Learned estimates of DFT results for possibly hypothetical materials

Sr2CaV4NiO14 [P-1]; ML-DFT-r2SCAN; elastic constant (C13) 52 GPa
Na₅Am₃O₈ [R-3m]; ML-DFT-r2SCAN; interband ε2 (2 eV) 0.70
SrCd₃S₄ [Pm-3n]; ML-DFT-r2SCAN; longitudinal sound speed 4.23 km/s
RbRhTe₂ [P-3m1]; ML-DFT-r2SCAN; hole Frohlich coupling 0.43